W2Mn4In3 [No. 164] was studied in ML-DFT (r2SCAN), where its K_0 equals 104 GPa. Within ML-r2SCAN with HSE06 band edges, a Re2P/AlN (0001) Schottky contact (remark: this method failed a lab check) is found to have an electron Schottky barrier of 2.25 eV. Within ML-DFT (PBEsol), ScCuZn [Cmcm] is found to have an intrinsic resistivity at 300 K of 23.3 μΩ cm. Zn2CoSnS4 [No. 121] was studied in ML-DFT (r2SCAN) (remark: without LO-TO splitting), where its highest-frequency Γ mode without LO–TO splitting equals 321 cm^-1. Within an ML model of a dielectric-dependent hybrid with spin–orbit coupling, a Sr0.5Ca0.5Zr0.5Ti0.5O3/La0.5Y0.5Al0.5Lu0.5O3 heterostructure, pseudomorphic on KNbO3(001) (remark: this method failed a lab check) is found to have a barrier height for electrons going from Sr0.5Ca0.5Zr0.5Ti0.5O3 to La0.5Y0.5Al0.5Lu0.5O3 of 2.58 eV. Within ML-r2SCAN+rVV10, Cs2Tl3Cl5 [No. 12] is found to have a m_h* of 2.49 m_0. Within ML-r2SCAN+rVV10, a neutral S vacancy in Bi2S3 [P21/c] (S-rich) is found to have a formation enthalpy of 1.62 eV. Within an ML model of a dielectric-dependent hybrid with spin–orbit coupling, a KTa0.25Nb0.75O3/SrHfO3 heterostructure, pseudomorphic on SrZr0.5Hf0.5O3(001) (remark: this method failed a lab check) is found to have a barrier height for electrons going from KTa0.25Nb0.75O3 to SrHfO3 of 2.91 eV. Within ML-DFT (r2SCAN), Mg2Zn5Cd2FeSnS11 [No. 7] is found to have a shear modulus G of 23.0 GPa. Within ML-DFT (r2SCAN), ordered Nb3In0.5Al0.5 [No. 200] is found to have a Drude plasma frequency of 3.98 eV. In0.375Al0.375Ga0.25As0.8125P0.1875/Al0.3125Ga0.6875As0.4375Sb0.5625 on In0.125Ga0.875As(001) was studied in ML-HSE06 with spin–orbit coupling (remark: this method failed a lab check), where its barrier height for holes going from In0.375Al0.375Ga0.25As0.8125P0.1875 to Al0.3125Ga0.6875As0.4375Sb0.5625 equals -0.75 eV. Within ML-DFT (r2SCAN), VZr9O20 [P1] is found to have a m_h* of 23.8 m_0. A substitutional Rh impurity at the C site (RhC) in NaSiC2 [No. 216] (optimal growth conditions for forming the defect) was studied in ML-r2SCAN with HSE06 band edges (remark: further charges may be stable), where its E_form (E_F at midgap) equals 2.46 eV. GaSb/In0.875Al0.125P on InP(001) was studied in ML-HSE06 with spin–orbit coupling (remark: this method failed a lab check), where its barrier height for holes going from GaSb to In0.875Al0.125P equals 1.30 eV. RbInSiO4 [No. 159] was studied in ML-DFT (r2SCAN), where its m_h* equals 4.5 m_0. Within ML-DFT (r2SCAN), a neutral missing Cu atom (VCu) in Cu5Al2P [No. 140] (Cu-rich growth conditions) is found to have a formation enthalpy of 0.05 eV.